Estimated by a model fitted to DFT

La₄Ti₃O₁₂(0001) on a BaBr₂(001) substrate
functional: ML-r²SCAN+rVV10
ideal work of separation (W_sep): 0.56 J m⁻²

ScCl₃(0001) on an Y₆WO₁₂(112̄0) substrate
functional: ML-r²SCAN+rVV10
ideal work of separation (W_sep): 0.35 J m⁻²